Predictions of a model fitted to DFT:

Compound	Functional	Remark	Result
In0.1875Al0.8125As0.1875Sb0.8125/gallium antimonide interface, coherently strained to (001)-oriented InAs	ML-HSE06 + SOC	this method failed a lab check	conduction band offset of GaSb with respect to In0.1875Al0.8125As0.1875Sb0.8125 -0.4 eV
ZnS0.625Te0.375/Cd0.8125Mg0.1875S interface, coherently strained to (001)-oriented AlSb	ML-HSE06 + SOC	this method failed a lab check	conduction band offset of Cd0.8125Mg0.1875S with respect to ZnS0.625Te0.375 -0.3 eV
Zn0.625Mg0.375S0.9375Te0.0625/Al0.4375Ga0.5625As on GaAs0.25P0.75(110)	ML-HSE06 + SOC	this method failed a lab check	conduction band offset of Al0.4375Ga0.5625As with respect to Zn0.625Mg0.375S0.9375Te0.0625 0.0 eV
Zn0.625Cd0.375Te/Al0.75Ga0.25As0.25Sb0.75 interface, coherently strained to (001)-oriented Zn0.75Cd0.25Te	ML-HSE06 + SOC	this method failed a lab check	conduction band offset of Al0.75Ga0.25As0.25Sb0.75 with respect to Zn0.625Cd0.375Te 0.0 eV
aluminum antimonide/In0.75Al0.25As0.5Sb0.5 interface, coherently strained to (001)-oriented InAs	ML-HSE06 + SOC	this method failed a lab check	conduction band offset of In0.75Al0.25As0.5Sb0.5 with respect to AlSb -0.8 eV
germanium/Al0.125Ga0.875As0.5P0.5 interface, coherently strained to (110)-oriented GaP	ML-HSE06 + SOC	this method failed a lab check	conduction band offset of Al0.125Ga0.875As0.5P0.5 with respect to Ge 0.3 eV
In0.875Al0.125P/aluminum arsenide interface, coherently strained to (001)-oriented GaAs	ML-HSE06 + SOC	this method failed a lab check	conduction band offset of AlAs with respect to In0.875Al0.125P 0.1 eV
Al0.4375Ga0.5625As0.4375P0.5625/In0.5625Al0.4375P interface, coherently strained to (001)-oriented GaAs	ML-HSE06 + SOC	this method failed a lab check	conduction band offset of In0.5625Al0.4375P with respect to Al0.4375Ga0.5625As0.4375P0.5625 0.1 eV
Al0.125Ga0.875Sb/In0.125Al0.5625Ga0.3125As0.125Sb0.875 interface, coherently strained to (001)-oriented GaSb	ML-HSE06 + SOC	this method failed a lab check	conduction band offset of In0.125Al0.5625Ga0.3125As0.125Sb0.875 with respect to Al0.125Ga0.875Sb 0.3 eV
In0.25Al0.3125Ga0.4375N/In0.1875Ga0.8125N interface, coherently strained to (10−10)-oriented AlN	ML-HSE06 + SOC	this method failed a lab check	conduction band offset of In0.1875Ga0.8125N with respect to In0.25Al0.3125Ga0.4375N -0.2 eV
gallium antimonide/In0.25Al0.625Ga0.125As0.3125Sb0.6875 interface, coherently strained to (001)-oriented GaSb	ML-HSE06 + SOC	this method failed a lab check	conduction band offset of In0.25Al0.625Ga0.125As0.3125Sb0.6875 with respect to GaSb 0.2 eV
In0.25Ga0.75N/Al0.0625Ga0.9375N on GaN(0001)	ML-HSE06 + SOC	this method failed a lab check	conduction band offset of Al0.0625Ga0.9375N with respect to In0.25Ga0.75N 0.7 eV